Learned estimates of DFT results for possibly hypothetical materials.

Compound, Functional, Remark, Hole barrier from the first layer into the second [eV]
"Zn0.0625Cd0.4375Mg0.5Se/In0.5Al0.5As heterostructure, coherently strained to (110)-oriented GaSb", ML-HSE06+SOC, this method failed a lab check, -1.17
"In0.1875Al0.8125As0.625P0.375/AlP heterostructure, coherently strained to (110)-oriented MgS", ML-HSE06+SOC, this method failed a lab check, 0.40
"Al0.9375Ga0.0625Sb/In0.9375Al0.0625As heterostructure, coherently strained to (110)-oriented InAs", ML-HSE06+SOC, this method failed a lab check, 0.33
"Al0.875Ga0.125As0.875P0.125/In0.4375Ga0.5625As heterostructure, coherently strained to (001)-oriented GaAs", ML-HSE06+SOC, this method failed a lab check, -0.71